A fitted model's guesses for possibly hypothetical materials

BeTe(001)–PtBi₂ interface by ML-r2SCAN with HSE06 band edges (remark: this method failed a lab check) => Schottky barrier height for electrons 1.9 eV
ScLaGa₂ (space group Pnma, No. 62) by ML-r2SCAN => bare plasma frequency ωpl 1.8 eV
amorphous Fe–Co–Cr–B alloy (40 at.% Fe, 17 at.% Co, 11 at.% Cr and 32 at.% B) by ML-r2SCAN (remark: a learned potential made the glass; the modulus is about 15% above a fully relaxed glass's) => Young's modulus 203 GPa
AgBi₄Te₂ (space group Cm, No. 8) by ML-r2SCAN => ΔHf -0.1 eV per atom
a-Si-Ca-B-O-N (cation ratio Si:Ca:B = 58:35:7, N/(N+O) = 0.6) by ML-r2SCAN+rVV10 (remark: a learned potential made the glass) => mass density 2.8 g/cc
amorphous SiO2/HfO2 with an oxide layer of 75% P and 25% Ca by ML-r2SCAN (remark: a learned potential made the glass; this method failed a lab check; the HfO2 is largely crystalline) => ΔVth -0.55 V
1L SnSe₂ supported on TiC(100) by ML-r2SCAN+rVV10 with HSE06 band edges (remark: this method failed a lab check) => Schottky barrier height for electrons 0.1 eV
a-AlTiSiOx (Al:Ti:Si = 73:17:10) by ML-r2SCAN (remark: a learned potential made the glass) => estimated energy gap including band tails 3.2 eV
Cd₂SnO₄ (space group Pbca, No. 61) by ML-r2SCAN => estimated bandgap 1.1 eV
Co2Pd5PbSeS (space group I4mm) by ML-r2SCAN => ΔHf -0.2 eV per atom
monoclinic MoO₂(100) on a Gd₂O₃(110) substrate by ML-r2SCAN+rVV10 (remark: this method failed a lab check) => work of separation 1.5 J/m^2
MgZrN₂ (space group I4₁/amd, No. 141) by ML-GW (G₀W₀@r2SCAN) => estimated bandgap 1.7 eV
ZnTaO₄ (space group P2/c, No. 13), Zn vacancy diffusion, ion charge: 2, path: the easiest by ML-r2SCAN on a learned potential's paths => diffusion barrier 1.5 eV
C₁₈H₁₆ (space group P2₁/c, No. 14) by ML-r2SCAN+rVV10 => ΔHf 0.0 eV per atom
a-BYO₃ in contact with 1L MoS₂ by ML-r2SCAN with hybrid band edges (remark: a learned potential made the glass; this method failed a lab check) => conduction-band offset (BYO₃ minus MoS₂) 3.3 eV
a-Ge–Sb–Te–Se (13 at.% Ge, 24 at.% Sb, 10 at.% Te and 53 at.% Se) by ML-r2SCAN+rVV10 (remark: a learned potential made the glass) => mass density 4.9 g/cc
LiCuHgSiS₄ (space group I-4, No. 82), substitutional Mg on the Cu site (Mg(Cu)) by an ML model of the study of a defect (r2SCAN, against HSE06's band edges) (remark: further charges may be stable) => defect formation enthalpy at mid-gap EF under the growth conditions most favourable to the defect 0.3 eV
Nb₄VSi₃ (1 1 2) surface (space group I4/mcm, No. 140) by ML-r2SCAN => DFT-r2SCAN adsorption energy of atomic hydrogen -1.2 eV
RhPdTi (space group Pnma, No. 62) by ML-r2SCAN => room-temperature resistivity 42 μΩ·cm
Li₅AlSi₂O₈ (space group Pc, No. 7) by ML-r2SCAN+rVV10 => hole eff. mass 8 m0
YAsO4 (space group I41/amd), (100) surface by ML-r2SCAN => ionization potential 7.8 eV
GePBr (1 0 0) surface (space group Pnma, No. 62) by ML-r2SCAN+rVV10 => surface formation energy 0.1 J/m^2
YZn₃N₃ (space group P6₃/mmc, No. 194), substitutional Ag on the Zn site (Ag(Zn)) by ML-HSE06 (remark: further charges may be stable) => trap level Et − Ev (+/0) 0.2 eV
a-SiO₂ with an AgMn overlayer by ML-r2SCAN (remark: a learned potential made the glass; this method failed a lab check) => effective metal work function 3.9 eV